# Neural-network predictions for materials that may not exist (not calculations)

| Compound | Symmetry | Method | Perceptual lightness L* |
|---|---|---|---|
| BaY8Sc9Al3Pd3 | P-3m1 | ML-DFT-r2SCAN | 77.1 |
| Nb2GeSn3 | #59 | ML-DFT-r2SCAN | 77.2 |
| Y3Sc6Ga9Ni5 | #8 | ML-DFT-r2SCAN | 76.7 |
| BaPd2Cu2 | P63/mmc | ML-r2SCAN+rVV10 | 74.6 |
| MgVCoRu | #216 | ML-DFT-r2SCAN | 84.0 |
| Mg3ZrPt2 | Amm2 | ML-DFT-r2SCAN | 81.4 |
| BaRhAs2 | #44 | ML-DFT-r2SCAN | 70.6 |
| SrCa2Mn2 | #12 | ML-DFT-r2SCAN | 78.1 |
| Al3Ni8Zn | #44 | ML-DFT-r2SCAN | 81.6 |
| HfCo2Ni | P4/mmm | ML-DFT-r2SCAN | 81.7 |
| Zr2AgB3 | #160 | ML-DFT-r2SCAN | 75.2 |
| ScSn3Y3 | P63/m | ML-DFT-r2SCAN | 74.8 |
| Nb2PdS6 | C2/m | ML-r2SCAN+rVV10 | 66.5 |
| Ca4MgCuAg6 | P-3m1 | ML-DFT-r2SCAN | 90.1 |
| LaZnGe3 | #65 | ML-DFT-r2SCAN | 80.5 |
| CaSi5B2Ir5Pt4 | P-3 | ML-DFT-r2SCAN | 73.5 |